Compound	Space group	System	Method	Remark	Result
Cs2Cd3O4	C2/c	-	ML-DFT (r2SCAN)	-	formation energy per atom -1.23 eV atom⁻¹
SrIrSnH<sub>2</sub>	P6<sub>3</sub>/mmc, hexagonal	(10-12) slab	ML-RPBE	-	Cl adsorption energy (RPBE) -1.60 eV
amorphous 71SiO<sub>2</sub>–19.7HfO<sub>2</sub>–9.3Ta<sub>2</sub>O<sub>5</sub> (mol%)	-	-	ML-DFT (r2SCAN)	a learned potential made the glass	ε<sub>s</sub> 6.64
amorphous Ge<sub>13</sub>As<sub>14</sub>Te<sub>73</sub>	-	-	ML-r²SCAN with HSE06's shift	a learned potential made the glass; this method failed a lab check	estimated E<sub>g</sub> (Tauc) 0.64 eV
SnSe<sub>3</sub>	P2<sub>1</sub>/m, monoclinic	neutral Se vacancy (V<sub>Se</sub>), selenium chemical potential at its upper limit	ML-HSE06+D3	-	formation energy 0.49 eV
tetragonal La<sub>2</sub>Pd<sub>2</sub>O<sub>5</sub>(110) covered by rhombohedral MoB<sub>2</sub>(01-12)	-	-	ML-r²SCAN+rVV10 with HSE06 band edges	this method failed a lab check	electron injection barrier 0.83 eV
Mg<sub>2</sub>TiN<sub>2</sub>Cl<sub>2</sub>	R-3m, rhombohedral	-	ML-hybrid DFT (HSE06)	-	estimated VBM–CBM gap 2.11 eV
MnPt3Al2	P4/mmm	-	ML-DFT (r2SCAN)	-	ħω_p 5.09 eV
amorphous Si<sub>36</sub>H<sub>27</sub>B<sub>21</sub>N<sub>16</sub> (2.624 g/cc)	-	-	ML-r²SCAN+rVV10	a learned potential made the glass	elastic modulus 180 GPa
CaCeN<sub>2</sub>	I4<sub>1</sub>/amd, tetragonal	(001) slab	ML-DFT (r2SCAN)	-	valence band maximum below the vacuum level 3.07 eV
trigonal MgCl<sub>2</sub>(0001) deposited on orthorhombic InS(010)	-	-	ML-r²SCAN+rVV10 with HSE06 band edges	-	valence-band offset (MgCl<sub>2</sub> minus InS) -2.17 eV
β-W(100)/orthorhombic LaRh(010) stack	-	-	ML-r²SCAN+rVV10	this method failed a lab check	work of separation W<sub>sep</sub> 3.29 J m⁻²
Sc<sub>4</sub>Cu<sub>7</sub>Sn<sub>6</sub>	Im-3m, cubic	(100) slab	ML-DFT (r2SCAN)	-	work function 4.08 eV
tetragonal Bi<sub>2</sub>O<sub>2</sub>Se(103) deposited on tetragonal CaO<sub>2</sub>(001)	-	-	ML-r²SCAN+rVV10 with HSE06 band edges	-	valence-band offset (Bi<sub>2</sub>O<sub>2</sub>Se minus CaO<sub>2</sub>) 1.31 eV
CuGa2Te4	I-4	-	ML-DFT (r2SCAN)	-	elastic shear modulus 14.8 GPa
CsAuCl<sub>4</sub> (caesium tetrachloroaurate)	I4/mcm, tetragonal	(100) slab, from the bulk band edges	ML-DFT (r2SCAN)	-	valence band maximum below the vacuum level 7.40 eV
ThZr<sub>2</sub>O<sub>6</sub>	P2<sub>1</sub>/m, monoclinic	-	ML-DFT (r2SCAN)	-	effective mass of a hole (m*<sub>h</sub>) 2.63 m0
amorphous Te<sub>12</sub>Si<sub>5</sub>Se<sub>83</sub>	-	-	an ML model of a learned potential	-	mass density 4.21 g cm⁻³
SiGe (Ge content 96.875%)–SiGe (Ge content 65.625%) heterointerface, coherently strained to (110)-oriented Ge	-	-	ML-HSE06 + spin-orbit coupling	this method failed a lab check	conduction-band offset (Si<sub>0.34375</sub>Ge<sub>0.65625</sub> minus Si<sub>0.03125</sub>Ge<sub>0.96875</sub>) -0.04 eV
Ag<sub>2</sub>GeMgS<sub>4</sub>	I-4, tetragonal	-	ML-DFT (r2SCAN)	-	estimated VBM–CBM gap 1.74 eV
La<sub>2</sub>RhRuS<sub>8</sub>	P-1, triclinic	-	ML-DFT (r2SCAN)	-	effective mass of electrons 3.9 m0
CsBiS<sub>2</sub>	R-3m, rhombohedral	native Cs interstitial (Cs<sub>i</sub>)	ML-r²SCAN+rVV10 with HSE06 band edges	further charges may be stable	(0/+1) defect level above the top of the valence band 1.96 eV
P-3m1 Ge2Sb2Te5(0001) on Fd-3m Ge(100), fit 2	-	-	ML-r²SCAN+rVV10 with HSE06 band edges	-	valence-band offset (Ge<sub>2</sub>Sb<sub>2</sub>Te<sub>5</sub> minus Ge) -0.21 eV
NaZnSb (sodium zinc antimonide)	P4/nmm, tetragonal	(001) slab	ML-DFT (r2SCAN)	-	work function 2.54 eV